Properties predicted by machine learning for real and hypothetical materials

When Ti₆C₂ON₃ [C2/m] is calculated with ML-r2SCAN, the plasma frequency is 4.57 eV.
We ran ML-r²SCAN, from the Fermi surface on Ti₄NbAl₂Ge₂N₅ [P3̄m1] and found that its direction-averaged plasma frequency is 4.09 eV.
When ScPd4As2 [P42/mnm] is calculated with ML-r2SCAN, the plasma energy ħω_p (r2SCAN) is 3.47 eV.
We ran ML-r2SCAN on Ti24V6Ni4Ir5 [C2/m] and found that its plasma frequency is 1.74 eV.
When Hg4Te3Se [P-43m] is calculated with ML-r2SCAN, the plasma frequency is 0.53 eV.
We ran ML-r2SCAN on Y₂RhSb₂ [C2/m] and found that its plasma frequency is 2.29 eV.
When CaYb₂RuC₄ [P4/mmm] is calculated with ML-r2SCAN, the plasma frequency is 1.91 eV.
When Y5Sc2Zr [I4/mmm] is calculated with ML-r2SCAN, the plasma frequency is 2.32 eV.
We ran ML-r2SCAN on Rb₂KCdF₆ [P2₁/c] and found that its plasma frequency is 0.42 eV.
When CaNi₂FeGa₄ [R3̄m] is calculated with ML-r2SCAN, the plasma frequency is 3.28 eV.
When Mn₆FeZnTi₂ [P4/mmm] is calculated with ML-r2SCAN, the plasma frequency is 2.96 eV.
When Ce₃Ca₅ [Cmcm] is calculated with ML-r2SCAN, the plasma frequency is 1.28 eV.